1. silver(I) tungstate in Fddd, #70: ML-r2SCAN electronic part of the relative permittivity at the r²SCAN level 4.18
2. TaRhPb2O6 in Fm-3m, #225: ML-r2SCAN ε_∞ 7.92